A fitted model's guesses for real and hypothetical materials (not calculations):

ordered Hf0.75Zr0.25O2 [No. 2], P_i / an ML model of the study of a defect (r2SCAN, against HSE06's band edges) (remark: further charges may be stable) / defect formation energy E_f (EF at midgap, most favorable chemical potentials): 3.37 eV
ordered InTe0.5Se1.5 [No. 11], N_Se, in the growth that favours it most / ML-r2SCAN+rVV10 with HSE06 band edges (remark: further charges may be stable) / defect formation energy at mid-gap: 2.82 eV
CsGaSi3P4 [No. 11], V_Cs, in the growth that favours it most / ML-r2SCAN+rVV10 with HSE06 band edges (remark: further charges may be stable) / defect formation energy at mid-gap: 0.52 eV
Sc3FeO6 (scandium iron oxide) [No. 148], Fe_i / an ML model of the study of a defect (r2SCAN, against HSE06's band edges) (remark: further charges may be stable) / defect formation energy E_f (EF at midgap, most favorable chemical potentials): 1.72 eV
PbTe [Fm-3m], N on Te's site, in the growth that favours it most / ML-r2SCAN+rVV10 with HSE06 band edges (remark: further charges may be stable) / defect formation energy at mid-gap: 3.12 eV
gallium tantalate [No. 13], W_Ta, in the growth that favours it most / ML-r2SCAN with HSE06 band edges (remark: further charges may be stable) / defect formation energy at mid-gap: -0.48 eV
Ca6Hf2Mn3O16 [Cm], interstitial O, in the growth that favours it most / ML-r2SCAN with HSE06 band edges (remark: further charges may be stable) / defect formation energy at mid-gap: 2.27 eV
ZrSiO4 [I41/amd], interstitial Ag / an ML model of the study of a defect (r2SCAN, against HSE06's band edges) (remark: further charges may be stable) / defect formation energy E_f (EF at midgap, most favorable chemical potentials): 5.45 eV
Y3BiO6 (yttrium bismuth oxide) [No. 148], Ti_Y / an ML model of the study of a defect (r2SCAN, against HSE06's band edges) (remark: further charges may be stable) / defect formation energy E_f (EF at midgap, most favorable chemical potentials): 2.07 eV
Sc2Se2S [No. 12], H_i / an ML model of the study of a defect (r2SCAN, against HSE06's band edges) (remark: further charges may be stable) / defect formation energy E_f (EF at midgap, most favorable chemical potentials): 1.16 eV
ordered Ag2CdSiTe0.25S3.75 [No. 8], Ti_Si, in the growth that favours it most / ML-r2SCAN with HSE06 band edges (remark: further charges may be stable) / defect formation energy at mid-gap: 0.34 eV
Ba2SrMoO6 (barium strontium molybdenum oxide) [No. 12], Sr_Ba, in the growth that favours it most / ML-r2SCAN with HSE06 band edges (remark: further charges may be stable) / defect formation energy at mid-gap: 0.24 eV